Learned estimates of DFT results for possibly hypothetical materials (not simulated directly)

We ran ML-r2SCAN + SOC on cubic rubidium hexafluoroantimonate in Ia-3 and found that its spin-splitting coefficient α for conduction electrons is 0.0000 eV Å.